Machine-learning estimates, not calculations

Within surrogate r²SCAN+rVV10, a film of Zn(10-10) on wurtzite CuI(10-10) (remark: this method failed a lab check: work of separation) is found to have an ideal work of separation (W_sep) of 0.59 J/m². a film of CuBS2(101) on K2SnCl6(100) was studied in surrogate r²SCAN+rVV10, where its ideal work of separation (W_sep) equals 0.35 J/m². Within surrogate r²SCAN+rVV10, a film of PdGa(110) on tetragonal PbTiO3(210) (remark: this method failed a lab check: work of separation) is found to have an ideal work of separation (W_sep) of 1.24 J/m². Within surrogate r²SCAN+rVV10, a film of BaNb4O6(001) on RbCl(100) (remark: this method failed a lab check: work of separation) is found to have an ideal work of separation (W_sep) of 0.44 J/m².